Output of a DFT surrogate (not first-principles results)

| Crystal | Space group | Case | Method | Remark | Result |
|---|---|---|---|---|---|
| cubic Ba2TlTaO6 | Fm-3m | vacant O site, defect formation energy minimized over growth conditions | ML-r2SCAN with HSE06 band edges | further charges may be stable | midgap formation energy 1.1 eV |
| Sr2BrO6H | Cc | - | ML-HSE06 hybrid DFT | - | estimated band gap E_g 4.5 eV |
| KTa0.25Nb0.75O3/NaTa0.75Nb0.25O3 (substrate: SrTiO3(001)) | - | - | an ML model of a dielectric-dependent hybrid+SOC | this method failed a lab check | band offset VBM(KTa0.25Nb0.75O3) − VBM(NaTa0.75Nb0.25O3) 0.2 eV |
| GaAs0.3125P0.6875/Al0.5625Ga0.4375As0.1875P0.8125 (substrate: Zn0.625Cd0.375Se(001)) | - | - | ML-HSE06+SOC | this method failed a lab check | band offset CBM(Al0.5625Ga0.4375As0.1875P0.8125) − CBM(GaAs0.3125P0.6875) -0.1 eV |
| tetragonal Sm5As10Pd4Rh6 | P4/nmm | - | ML-r2SCAN meta-GGA | - | room-temperature resistivity 70 micro-ohm cm |
| LuAl(BO3)2 | R-3 | - | ML-HSE06 hybrid DFT | - | estimated band gap E_g 7.6 eV |
| cubic BaS | Fm-3m | As substituting for S | ML-r2SCAN+rVV10 with HSE06 band edges | further charges may be stable | (−1/0) thermodynamic transition level above the valence band edge 1.7 eV |
| orthorhombic BaCr2S4 | Pmmn | C substituting for S | ML-HSE06 hybrid DFT | further charges may be stable | (−1/0) thermodynamic transition level above the valence band edge 1.5 eV |
| orthorhombic Ti3Sc2C(100) surface | Pnma | - | ML-r2SCAN meta-GGA | - | surface energy σ 1.6 J/m2 |
| In0.1875Al0.125Ga0.6875As/GaAs0.875P0.125 (substrate: In0.25Al0.75As(001)) | - | - | ML-HSE06+SOC | this method failed a lab check | band offset VBM(In0.1875Al0.125Ga0.6875As) − VBM(GaAs0.875P0.125) -0.1 eV |
| amorphous Sb67Sr33 oxide | - | - | ML-r2SCAN meta-GGA | a learned potential made the glass | energy of formation -2.2 eV atom⁻¹ |
| hexagonal HfO2(0001) surface | P6_3/mmc | - | ML-r2SCAN meta-GGA | - | surface energy σ 0.5 J/m2 |
| trigonal EuAg2Te2 | P-3m1 | - | ML-HSE06 hybrid DFT | - | electronic contribution to the dielectric constant 8.0 |
| NaSbO3/LaAl0.5In0.5O3 on LaScO3(001) | - | - | an ML model of a dielectric-dependent hybrid+SOC | this method failed a lab check | band offset VBM(NaSbO3) − VBM(LaAl0.5In0.5O3) -0.4 eV |
| amorphous As27Ni10Te63 | - | - | ML-r2SCAN+rVV10 | a learned potential made the glass | gravimetric density 5.5 g/cm^3 |
| Co(0001) on TiSi(001) (FeB structure) | - | - | ML-r2SCAN+rVV10 | this method failed a lab check | work of separation 3.7 J/m2 |
| orthorhombic LiMgPO4 | Pna2_1 | - | ML-r2SCAN meta-GGA | - | static dielectric constant 5.2 |
| P21/m TaSe3(001) on R-3m Bi2Se3(0001) | - | - | ML-r2SCAN+rVV10 with HSE06 band edges | this method failed a lab check | electron injection barrier -0.3 eV |
| Ni(111) on RuSi(110) (caesium chloride structure) | - | - | ML-r2SCAN+rVV10 | this method failed a lab check | work of separation 4.2 J/m2 |
| amorphous Ge–Se–S (56 at.% Ge, 33 at.% Se and 11 at.% S) | - | - | ML-r2SCAN meta-GGA | a learned potential made the glass | zero-frequency dielectric constant 21 |
| amorphous zirconium barium lanthanum germanium oxide (Ba/(Zr+Ba+La+Ge) = 0.26, La/(Zr+Ba+La+Ge) = 0.21, Ge/(Zr+Ba+La+Ge) = 0.1) | - | - | ML-r2SCAN meta-GGA | a learned potential made the glass | zero-frequency dielectric constant 19 |
| SiAs4O12 | Cmmm | (311) surface | ML-r2SCAN meta-GGA | - | ionization potential (IP) 8.1 eV |
| amorphous Ge–As–Te–Se (34 at.% Ge, 11 at.% As, 6 at.% Te and 49 at.% Se) | - | - | ML-r2SCAN meta-GGA | a learned potential made the glass | zero-frequency dielectric constant 13 |
| rhombohedral Bi | R-3m | Mn in dilute solid solution | ML-r2SCAN+rVV10 | - | solution enthalpy referenced to the pure solute element 1.0 eV |